These calculated values have been blurred a little, so none is exact

compound, symmetry, case, theory, remark, result
GeO2, P42/mnm, "F migration by the vacancy mechanism, rutile, on O's site, paired with a vacancy of O, charge +3", approximate DFT-r2SCAN, "The guest and the vacancy have formal charges of one sign, so they may repel, and be kept together only by the definition", migration energy along [0 0 1] 1.01 eV
tetragonal SnO, -, "Cl hopping between interstitial positions, singly positive", approximate DFT-HSE06, -, migration energy in the (0 0 1) plane 1.05 eV
diamond-cubic C, -, "Mo hopping between interstitial positions, net charge 0", approximate DFT-r2SCAN, At the highest saddle the closed shell isn't the lowest electronic state, 3D migration barrier 3.95 eV
C54 TiSi2, -, migration of the Ga_Ti–V_Ti pair, approximate DFT-r2SCAN, -, migration energy along [1 0 -1] 3.25 eV
GaSb, -, "migration of the Hf_Ga–V_Ga pair, doubly negative", approximate DFT-r2SCAN, "At the lowest form or the saddle a carrier is only weakly bound, and spreads over much of the supercell", 3D migration barrier 1.76 eV
ZnTe, -, "P hopping between interstitial positions, singly negative", approximate DFT-r2SCAN, "The final single points moved r2SCAN's barrier by -0.15 eV, so it depends on the k-points, or on which electronic state a run finds", migration energy barrier E_mig (for transport at least along [1 0 -1]) 0.9 eV
bixbyite Y2O3, -, "Ti hopping between interstitial positions, doubly positive, unpaired electrons: 2", approximate DFT-HSE06, -, 3D migration barrier 2.4 eV
CdTe, -, "Mo hopping between interstitial positions, singly positive, unpaired electrons: 5", approximate DFT-r2SCAN, -, 3D migration barrier 0.03 eV
Nb, -, C hopping between interstitial positions, approximate DFT-r2SCAN, -, 3D migration barrier 1.21 eV
AlAs, -, "vanadium hopping between interstitial positions, net charge 0, unpaired electrons: 5", approximate DFT-r2SCAN, -, 3D migration barrier 1.56 eV
rhombohedral LaAlO3, -, "Cu hopping between interstitial positions, singly positive", approximate DFT-r2SCAN, -, 3D migration barrier 1.49 eV
zircon-type HfSiO4, -, "migration of the N_O–V_O pair, singly positive", approximate DFT-r2SCAN, "In r2SCAN a form with the empty site further from the guest, or the host further rearranged, lies up to 0.4 eV below the lowest compact form", migration energy along [1 0 0] 2.12 eV
ZrSiO4, I41/amd, "P migration by the interstitial mechanism, zircon-type, charge +5", approximate DFT-HSE06, "r2SCAN's barrier changed by -0.30 eV from the smaller supercell to the larger, so it may not be converged in the cell's size; In r2SCAN a form with the displaced host atom further from the guest, or the host further rearranged, lies up to 0.6 eV below the lowest compact form", migration energy along [0 0 1] 1.69 eV
HfZrO4, Pc, "W migration by the interstitial mechanism, ordered ferroelectric, charge +6", approximate DFT-r2SCAN, "r2SCAN's barrier changed by -1.08 eV from the smaller supercell to the larger, so it may not be converged in the cell's size; In r2SCAN a form with the displaced host atom further from the guest, or the host further rearranged, lies up to 0.8 eV below the lowest compact form; The r2SCAN search in 96 sites also met a path whose top is at only about 2.0 eV", migration energy along [0 0 1] 2.44 eV
WC-type TaN, -, F hopping between interstitial positions, approximate DFT-r2SCAN, "In r2SCAN a form with the displaced host atom further from the guest, or the host further rearranged, lies up to 1.2 eV below the lowest compact form", migration energy along [0 0 1] 3.48 eV
polar orthorhombic HfO2, -, "Ti hopping between interstitial positions, net charge +4", approximate DFT-r2SCAN, -, migration energy along [0 0 1] 2.52 eV
orthorhombic Si2N2O, -, "Pd hopping between interstitial positions, singly positive, unpaired electrons: 1", approximate DFT-r2SCAN, -, migration energy along [0 0 1] 0.01 eV
Al, -, H hopping between interstitial positions, approximate DFT-r2SCAN, -, 3D migration barrier 0.46 eV
GaP, -, "Co hopping between interstitial positions, net charge 0, unpaired electrons: 1", approximate DFT-r2SCAN, "The search reached its limit of time before it had tried every likely hop, so a lower path is likelier than usual", 3D migration barrier 0.18 eV
ZnSe, -, "migration of the Si_Zn–V_Zn pair, net charge 0", approximate DFT-r2SCAN, -, 3D migration barrier 2.24 eV
4H-SiC, -, "Au hopping between interstitial positions, singly negative", approximate DFT-HSE06, -, migration energy in the (0 0 1) plane 1.64 eV
zinc-blende BN, -, "migration of the As_N–V_N pair, singly positive", approximate DFT-r2SCAN, -, 3D migration barrier 7.43 eV